Estimates for ideal, clean interfaces

film of hexagonal Ru(10-10) on TaN(11-20) (P-62m) by ML-estimated r²SCAN+rVV10 → work of separation 3.38 J/m^2
film of cubic LiBr(100) on rhombohedral CdCl2(0001) by ML-estimated r²SCAN+rVV10 → work of separation 0.17 J/m^2